Output of a DFT surrogate.

formula & method & remark & electron barrier from the first layer into the second [eV] \\
\hline
HgZnSe (Hg content 12.5%)/Al0.5Ga0.5As0.75Sb0.25, pseudomorphic on In0.25Al0.75As(001) & ML-HSE06 + spin-orbit coupling & this method failed a lab check & 0.62 \\
AlGaN (Al content 18.75%)/In0.125Al0.75Ga0.125N, pseudomorphic on ZnO(0001) & ML-HSE06 + spin-orbit coupling & this method failed a lab check & 0.32 \\